compound & space group & system & theory & remark & result \\
\hline
amorphous Ta$_{0.39}$Ge$_{0.26}$Ga$_{0.25}$Zr$_{0.1}$O$_{2.07}$ & - & - & ML-r2SCAN+rVV10 & a learned potential made the glass & formation energy relative to the pure elements -2.53 eV/atom \\
Cd$_4$Ag$_8$Si$_4$Te$_7$Se$_8$S & P$\bar{1}$ & - & ML-r²SCAN & - & clamped-ion permittivity ε$_∞$ computed with the r2SCAN functional 7.87 \\
LiScAlVN4 & I-4 & - & ML-HSE06 & - & predicted electronic band gap 3.13 eV \\
Cu$_2$SrGe$_2$O$_7$ & Pnma & - & ML-r2SCAN+U & - & E$_{form}$ -1.82 eV/atom \\
Y2AgAu & P4/mmm & - & ML-r²SCAN & - & bulk modulus B 83 GPa \\
Rh$_3$Ru$_2$ & P$\bar{3}$m1 & - & ML-r²SCAN & - & E$_{form}$ 0.03 eV/atom \\
amorphous SiLaAlO$_x$N$_y$ (Si:La:Al = 53:42:5, O:N = 67:33) & - & - & ML-r2SCAN+rVV10 & a learned potential made the glass & mass density 4.61 g/cc \\
Mn in Rh at 850 K & - & - & ML-r²SCAN & - & free energy of grain boundary segregation -0.12 eV \\
SbH$_{19}$C$_{13}$N$_6$O$_{10}$ & R3 & - & ML-r2SCAN+rVV10 & - & hole mass 14.7 m_e \\
double perovskite ScSr$_2$SbO$_6$(100) surface & P2$_1$/c & from the bulk band edges & ML-HSE06 & - & ionisation energy 7.49 eV \\
high-temperature BaSiO$_3$(001)/fcc Cu(111) & - & - & ML-r2SCAN+rVV10 & this method failed a lab check & work of interfacial separation 0.89 J m⁻² \\
InNa$_3$P$_2$(010) surface & Ibam & - & ML-r²SCAN & - & ionisation energy 3.08 eV \\
tetragonal Bi$_2$O$_2$Se(103)/monoclinic SrSiO$_3$(10$\bar{1}$) heterointerface & - & - & ML-r2SCAN+rVV10 with HSE06 band edges & - & valence band offset E$_v$(Bi$_2$O$_2$Se) − E$_v$(SrSiO$_3$) 2.75 eV \\
SiC(110) (F$\bar{4}$3m)/orthorhombic LaOS(201) heterointerface & - & - & ML-r2SCAN+rVV10 with HSE06 band edges & - & valence band offset E$_v$(SiC) − E$_v$(LaOS) -0.77 eV \\
Bi2SnO4 & Imma & - & ML-r2SCAN+U & - & m$_e$* 0.54 m_e \\
CdS0.5625Te0.4375/In0.1875Al0.8125Sb on InP0.3125Sb0.6875(001) & - & - & ML-HSE06 + spin-orbit coupling & this method failed a lab check & conduction band offset E$_c$(In$_{0.1875}$Al$_{0.8125}$Sb) − E$_c$(CdS$_{0.5625}$Te$_{0.4375}$) 0.98 eV \\
VRu$_3$Ba$_{12}$O$_{28}$ & P1 & - & ML-r²SCAN & - & G-modulus 27.9 GPa \\
interface of KNbO$_3$ with LaGa$_x$Sc$_{1-x}$O$_3$ (x = 0.5), (001) orientation, at the in-plane lattice constant of SrZr$_{0.5}$Hf$_{0.5}$O$_3$ & - & - & an ML model of a dielectric-dependent hybrid + spin-orbit coupling & this method failed a lab check & valence band offset E$_v$(KNbO$_3$) − E$_v$(LaGa$_{0.5}$Sc$_{0.5}$O$_3$) 0.35 eV \\
amorphous Fe$_{29}$W$_{48}$Zr$_{23}$ & - & - & ML-r²SCAN & a learned potential made the glass & mass density 12.80 g/cc \\
a-InO$_{1.09}$N$_{0.27}$ on GaN & - & - & ML-r2SCAN with hybrid band edges & a learned potential made the glass; this method failed a lab check & conduction band offset E$_c$(In$_1$O$_{1.09}$N$_{0.27}$) − E$_c$(GaN) -1.59 eV \\
interface of β-Al$_x$In$_{1-x}$GaO$_3$ (x = 0.5) with β-AlGaO$_3$, ($\bar{2}$01) orientation, at the in-plane lattice constant of β-Al$_{0.75}$In$_{0.25}$GaO$_3$ & - & - & an ML model of a dielectric-dependent hybrid + spin-orbit coupling & this method failed a lab check & valence band offset E$_v$(β-Al$_{0.5}$In$_{0.5}$GaO$_3$) − E$_v$(β-AlGaO$_3$) 0.59 eV \\
ScMg3 & Fm-3m & - & ML-r²SCAN & - & plasma energy 4.64 eV \\
MoSr$_3$O$_6$(111) surface & P2$_1$/c & from the bulk band edges & ML-r²SCAN & - & ionisation energy 5.95 eV \\
monoclinic Y$_2$SiO$_5$(10$\bar{1}$)/tetragonal CuInS$_2$(110) & - & - & ML-r2SCAN+rVV10 & this method failed a lab check & work of interfacial separation 0.89 J m⁻² \\
trigonal CeGaH24Ir2ReY4 & P3m1 & - & ML-r²SCAN & - & predicted electronic band gap 0.06 eV \\
amorphous Sb15Ge22As15Si36Se12 & - & - & an ML model of a learned potential & - & mass density 4.48 g/cc \\
V$_2$Ba$_2$O$_7$ & Cmc2$_1$ & - & ML-r²SCAN & - & static ε$_r$ 25.2 \\
cubic SnTe(100)/monoclinic Ta$_2$O$_5$(111) heterointerface & - & - & ML-r2SCAN+rVV10 with HSE06 band edges & - & valence band offset E$_v$(SnTe) − E$_v$(Ta$_2$O$_5$) 4.08 eV \\
Al$_2$RuTi & F$\bar{4}$3m & - & ML-r²SCAN & - & static ε$_r$ 58.2 \\
Mn$_{15}$B$_{15}$H$_{30}$N$_8$O$_8$F$_2$ & P1 & - & ML-r2SCAN+rVV10 & - & hole mass 9.6 m_e \\
Y3Tc on amorphous HfSiO4 & - & - & ML-r²SCAN & a learned potential made the glass & work of separation with slabs frozen at the interface geometry 2.82 J m⁻² \\
In0.625Al0.375P/Ge0.9375Sn0.0625 on GaAs0.75Sb0.25(001) & - & - & ML-HSE06 + spin-orbit coupling & this method failed a lab check & conduction band offset E$_c$(Ge$_{0.9375}$Sn$_{0.0625}$) − E$_c$(In$_{0.625}$Al$_{0.375}$P) -0.53 eV \\